Machine-learning estimates, not calculations

surrogate r2SCAN+rVV10 run on CoSn (20-21) [P6/mmm] on top of Ag3Sn (100) [Pmmn] finished: work of separation W_sep = 1.75 J/m2
surrogate r2SCAN+rVV10 run on 4H SiC(0001)B on R-3 ScCl3(0001) finished: work of separation W_sep = 0.33 J/m2
surrogate r2SCAN+rVV10 run on P-6m2 WC(10-10) on Pnma LaLuO3(001) (remark: this method failed a lab check: work of separation) finished: work of separation W_sep = 1.75 J/m2
surrogate r2SCAN+rVV10 run on ThRh3 (100) [Pm-3m] on top of TaGe2 (0001) [P6222] finished: work of separation W_sep = 4.54 J/m2
surrogate r2SCAN+rVV10 run on R-3c Ga2O3(0001) on R-3m Ge4As2Te7(0001) finished: work of separation W_sep = 0.48 J/m2
surrogate r2SCAN+rVV10 run on Fm-3m Al(100) on Cmcm NiB(110) finished: work of separation W_sep = 3.25 J/m2
surrogate r2SCAN+rVV10 run on Pnma Fe3C(110) on Fm-3m K2Se(111) (remark: this method failed a lab check: work of separation) finished: work of separation W_sep = 0.79 J/m2
surrogate r2SCAN+rVV10 run on FeNi (100) [P4/mmm] on top of InN (10-10) [P63mc] (remark: this method failed a lab check: work of separation) finished: work of separation W_sep = 2.45 J/m2
surrogate r2SCAN+rVV10 run on Mo2B (211) [I4/mcm] on top of ZrSi2 (010) [Cmcm] finished: work of separation W_sep = 4.28 J/m2
surrogate r2SCAN+rVV10 run on Sc2Se3 (001) [Fddd] on top of LiZnP (110) [F-43m] finished: work of separation W_sep = 1.1 J/m2
surrogate r2SCAN+rVV10 run on PdSi (011) [Pnma] on top of RbSmS2 (0001) [R-3m] (remark: this method failed a lab check: work of separation) finished: work of separation W_sep = 0.32 J/m2
surrogate r2SCAN+rVV10 run on V2AlC (0001) [P63/mmc] on top of Cu3VS4 (110) [P-43m] (remark: this method failed a lab check: work of separation) finished: work of separation W_sep = 2.83 J/m2
surrogate r2SCAN+rVV10 run on ZrN (100) [Fm-3m] on top of ZnSe2 (100) [Pa-3] (remark: this method failed a lab check: work of separation) finished: work of separation W_sep = 1.8 J/m2
surrogate r2SCAN+rVV10 run on VH2 (110) [Fm-3m] on top of W (100) [Pm-3n] finished: work of separation W_sep = 4.32 J/m2
surrogate r2SCAN+rVV10 run on LiZnP (110) [F-43m] on top of BaZrN2 (001) [P4/nmm] finished: work of separation W_sep = 0.72 J/m2
surrogate r2SCAN+rVV10 run on Pm-3m NbRh3(111) on I4/mmm In(110) finished: work of separation W_sep = 3.02 J/m2